Zr2Se3S3 [Pm] by ML-r2SCAN+D4 -> estimated band gap 0.85 eV
tetragonal Co₄Sb₃AsO₁₆ [#109] by ML-HSE -> electronic permittivity 5.23
Ga-terminated Ti₂GaC(0001) (211 MAX structure) covered by Na(110) by ML-r2SCAN+rVV10 (remark: this method failed a lab check) -> work of separation 1.25 J/m²
Cs33Ti9O34 [R3], (10-11) surface by ML-r²SCAN -> surface energy 0.21 J/m²
cubic Th₄PS₃ [#221] by ML-HSE -> estimated band gap 0.00 eV
junction between Ga₀.₁₈₇₅In₀.₈₁₂₅As and Al₀.₄₃₇₅In₀.₅₆₂₅As, (110) orientation, at the in-plane lattice constant of InAs by ML-HSE06 + SOC (remark: this method failed a lab check) -> electron barrier from the first layer into the second 0.45 eV
amorphous In₆Te₆Se₈₈ by ML-r2SCAN with HSE06's shift (remark: a learned potential made the glass; this method failed a lab check) -> estimated Tauc gap 1.21 eV
orthorhombic K₂Sn₃O₇ [#62] by ML-HSE -> estimated band gap 3.55 eV